Estimated by a model fitted to DFT

ML-estimated HSE06 gives zirconium migration by the interstitial mechanism in InP [F-43m] (zinc-blende, charge +2) a hopping barrier for long-range diffusion of 1.52 eV. surrogate r2SCAN predicts that the 0 state of diffusing C interstitials in α-Al2O3 has a migration barrier of 2.94 eV. estimated r2SCAN gives the Pt_N–V_N complex in ZrN [Fm-3m] (rock-salt) a rate-limiting migration barrier of 4.17 eV. ML-predicted r2SCAN predicts that Ga(i) with charge +1 in LiTaO3 (rhombohedral) has a migration enthalpy of 1.02 eV. ML-predicted r2SCAN predicts that As substituting O and migrating via a O vacancy, q = +1 in anatase TiO2 has an activation energy for migration of 2.19 eV. ML-predicted r2SCAN predicts that interstitial As diffusion in SnO [P4/nmm] (tetragonal, charge -1) has a diffusion barrier of 0.97 eV. estimated r2SCAN gives Ge_Zn bound to a nearest-neighbour Zn vacancy in charge state -2 in ZnS [F-43m] (zinc-blende) a long-range migration barrier of 1.62 eV. ML-estimated r2SCAN predicts that Sb_i with charge +1 in Ge (diamond-cubic) has a hopping barrier for long-range diffusion of 0.9 eV. ML-r2SCAN gives Ta migration by the interstitial mechanism in AlAs [F-43m] (zinc-blende, charge 0) a migration barrier of 1.72 eV. ML-estimated r2SCAN predicts that interstitial W diffusion in InGaAs2 [P-4m2] (ordered zinc-blende, charge 0) has a migration barrier of 0.75 eV. surrogate r2SCAN predicts that interstitial Sc atoms with charge +1 in CaF2 [Fm-3m] (fluorite-type) has a migration barrier of 1.35 eV. ML-estimated r2SCAN gives Hf(i)(+4) in Y2O3 [Ia-3] (bixbyite) a migration barrier of 2.04 eV. estimated r2SCAN predicts that interstitial Ta atoms in charge state +4 in GaP (zinc-blende) has a kinetic barrier to long-range diffusion of 2.05 eV. ML-predicted HSE06 gives W in interstitial configuration carrying total charge +1 in Cu2O (cuprite) a hopping barrier for long-range diffusion of 0.98 eV. surrogate r2SCAN predicts that the interstitial Ta atom in the 0 charge state in garnet Y3Al5O12 has a migration enthalpy of 1.08 eV. ML-estimated r2SCAN predicts that W atom at an interstitial site [+1] in HfSiO4 [I41/amd] (zircon-type) has a rate-limiting migration barrier of 0.96 eV. surrogate HSE06 hybrid DFT predicts that vanadium interstitial migration in tetragonal zirconium orthosilicate [I4_1/amd, No. 141] (zircon-type, +2 charge state) has a migration barrier of 0.99 eV. ML-predicted r2SCAN gives the interstitial Au atom in the +1 charge state in BAs [F-43m] (zinc-blende) an activation energy for migration of 1.2 eV. estimated HSE06 predicts that B in interstitial configuration carrying total charge -1 in GaN [P63mc] (wurtzite) has a migration energy of 1.83 eV. ML-HSE06 predicts that Ta atom at an interstitial site [+2] in ZnTe [F-43m] (zinc-blende) has a migration energy of 1.55 eV. estimated HSE06 predicts that Ni atom at an interstitial site [+2] in 3C-SiC has a migration energy of 2.88 eV. ML-estimated DFT (r2SCAN) gives diffusion of interstitial vanadium in α-quartz germanium dioxide (+5 charge state) a migration barrier of 1.11 eV. ML-r2SCAN predicts that Pt_Nb–V_Nb pair in Nb [Im-3m] (bcc) has a long-range migration barrier of 1.38 eV. estimated HSE06 predicts that the Ta interstitial in the +3 charge state in Si3N4 [P63/m] (β-phase) has a kinetic barrier to long-range diffusion of 0.98 eV. ML-r2SCAN predicts that N-site Te with an adjacent N vacancy with charge +2 in Si2N2O (orthorhombic) has a migration barrier of 4.36 eV. ML-predicted r2SCAN gives the +3 state of interstitial Ni atoms in ZrO2 [P42/nmc] (tetragonal) a migration barrier of 2.5 eV. ML-predicted r2SCAN gives N in interstitial configuration with charge +3 in BeO (wurtzite) a migration barrier of 2.14 eV. ML-r2SCAN predicts that the interstitial Zr atom with charge +4 in YOF [R-3m] (rhombohedral) has a long-range migration barrier of 2.38 eV. estimated r2SCAN gives Ba(W) diffusing via V(W) in bcc W a migration barrier of 2.36 eV. ML-estimated r2SCAN predicts that C_i carrying total charge -2 in CdTe (zinc-blende) has a migration barrier of 0.87 eV. ML-estimated r2SCAN predicts that N_Ni bound to a nearest-neighbour Ni vacancy in NiSi2 [Fm-3m] (fluorite-type) has a migration barrier of 2.86 eV. surrogate HSE06 gives mobile interstitial Zr, q = +4 in hexagonal La2O3 a migration enthalpy of 1.62 eV.